Properties predicted by machine learning for materials that may not exist

Calculations on the (100) surface of GeS in Fm-3m with ML-r²SCAN+rVV10 yield an IP of 4.3 eV.